Estimated by a model fitted to DFT

Crystal  Functional  Remark  Result
ZrW2(100) covered by NbSb2(20-1)  estimated r2SCAN+rVV10  -  work of separation per unit area 3.2 J/m2
Cu(111)/rhombohedral perovskite-structured LaAlO3(11−20)  estimated r2SCAN+rVV10  this method failed a lab check: a work of adhesion's change between two substrates  interface separation energy 1 J/m2